These calculated values have been blurred a little, so none is exact.

The approximate r2SCAN+rVV10 with HSE06 band edges functional places the valence offset (film less substrate) for the silica (001) [I-42d]/cubic copper niobium selenide (100) interface at about -3.6 eV.
Density functional theory with approximate HSE06 puts the binding energy (positive if they attract) (between neutral defects) for a pair made of a chlorine atom occupying a carbon lattice site and a magnesium atom occupying a silicon lattice site (Cl_{C}–Mg_{Si}) in 4H-SiC at about 6.6 eV.
The hole barrier obtained with approximate r2SCAN with HSE06 band edges for the bismuth–H-terminated diamond (111) interface (remark: this method failed its lab check) is about 0.1 eV.
The predicted electron barrier from the first layer into the second for the interface of lead hafnate with Ba0.5Sr0.5HfO3, coherently strained to (001)-oriented Ba0.5Sr0.5HfO3 (remark: this method failed a lab check: barrier for electrons), using approximate dielectric-dependent hybrid + spin-orbit coupling, is about 1.53 eV.
[approximate r2SCAN (VASP, relaxed, spin orbit: False)] The segregation energy from the bulk for the Sb-for-Ge substitution at plane 2, site 4 (3 Ge + 1 Si coordination) in a-Ti0.33(Si,Ge)0.67-on-Si0.5Ge0.5 contact sample 1 is about -0.61 eV.
Density functional theory with approximate LDA (Quantum ESPRESSO, on a learned potential's structure, mesh ang: 32) puts the segregation energy per defect for a (10-11) grain boundary in Ru with C in hole 1 at about -0.93 eV.
Checked the approximate r2SCAN migration barrier (within the (0 0 1) plane) for Na migration by the interstitial mechanism in YOF (R-3m, rhombohedral, charge +1) and got 3.3 eV.
Using approximate r2SCAN with HSE06 band edges, we find that the electron barrier for the indium–gallium nitride (0001) interface (remark: this method failed its lab check) is about 1.14 eV.
Question: For a pair made of a carbon atom occupying an oxygen lattice site and a zinc atom occupying an indium lattice site (C_{O}–Zn_{In}) in c-In2O3, what is the binding energy (positive if they attract) (between neutral defects) in approximate HSE06? Answer: 3.6 eV.
